Formula; Space group; Case; Method; Remark; Result
YCaPTe; R3m, No. 160; Al on the P site, at the chemical potential limit most favorable to the defect; ML-r2SCAN+rVV10 with HSE06 band edges; further charges may be stable; formation energy for EF in the middle of the band gap 2.03 eV
MnH₃C₇O₃; P1̄, No. 2; -; ML-r2SCAN+rVV10; -; hole eff. mass 28.1 m₀
GaCo2Ni6Pd9; P-3m1; -; ML-r²SCAN; -; predicted VBM–CBM gap 0.00 eV
IrBaSi; P4/nmm, No. 129; -; ML-r2SCAN+rVV10; -; plasma frequency ωp 2.86 eV
PtGe/InAlAs₂(001) Schottky junction; -; -; ML-r²SCAN; -; interfacial energy 0.63 J/m²
Ti2IrN; R-3m; -; ML-r²SCAN; -; enthalpy of formation -1.33 eV/atom
Pd; Fm3̄m, No. 225; Rh at infinite dilution; ML-r²SCAN; -; solution enthalpy referenced to the pure solute element 0.22 eV
Sr₅As₂O₂; P4/mmm, No. 123; -; ML-r²SCAN; -; high-frequency dielectric constant ε∞ 6.09
CoNiTe₂; P3̄m1, No. 164; (011̄2)-oriented surface; an ML model of the study of adsorption in HSE06+D4 (starting from r2SCAN's structures); -; HSE06+D4 adsorption energy of hydrogen -0.07 eV
YAgZnF6; P-31c; -; ML-r²SCAN; -; hole eff. mass 8.1 m₀
Be₂AuAl; Fm3̄m, No. 225; -; ML-r²SCAN; -; bulk elastic modulus 136 GPa
PdSr₆Se₇; P2₁/c, No. 14; -; ML-r²SCAN; -; high-frequency dielectric constant ε∞ 6.00
Ca2SiSe4; Pnma; -; ML-GW (G₀W₀@HSE06); -; predicted VBM–CBM gap 4.56 eV
amorphous Si0.5Sr0.5O1.93N0.21 on 4H-SiC; -; -; ML-r2SCAN with hybrid band edges; "a learned potential made the glass; this method failed a lab check"; conduction band discontinuity (Si₀.₅Sr₀.₅O₁.₉₃N₀.₂₁ relative to 4H-SiC) 1.49 eV
Si(100) [Fd3̄m] covered by SrAs(101̄0) [P6̄2m], lattice match 3; -; -; ML-r2SCAN+rVV10 with HSE06 band edges; -; band offset VBM(SrAs) − VBM(Si) -0.04 eV
LiNi2H3; I4/mmm; -; ML-r²SCAN; -; enthalpy of formation -0.15 eV/atom
ZrHfSr₅GeO₇; Pnma, No. 62; Sr diffusing interstitially, ion charge: 2, path: the easiest; ML-r2SCAN+rVV10 on a learned potential's paths; -; migration energy 0.62 eV
ThSc₂TlS₂; P3̄m1, No. 164; (0001)-oriented surface; ML-r²SCAN; -; specific surface energy 1.12 J/m²
ScCo on Cd2SeTe(001); -; -; ML-r²SCAN; -; interfacial energy -0.27 J/m²
GaZn₂AgSe₄; Cm, No. 8; -; ML-r2SCAN+rVV10; -; conduction-band effective mass 0.112 m₀
amorphous In65Mg29N6 oxide; -; -; ML-r2SCAN+rVV10; a learned potential made the glass; gravimetric density 5.91 g/cm^3
Ag3Sn2Si3P6; I-43m; Se on P's site, in the growth that favours it most; ML-r2SCAN with HSE06 band edges; further charges may be stable; formation energy for EF in the middle of the band gap 1.26 eV
TcNb₃TiHf; P4mm, No. 99; -; ML-r²SCAN; -; plasma frequency ωp 4.83 eV
Nb₃B₂(110) [P4/mbm]/B₄C(010) [Cm] interface; -; -; ML-r2SCAN+rVV10 with HSE06 band edges; this method failed a lab check; Schottky barrier to the conduction band 2.32 eV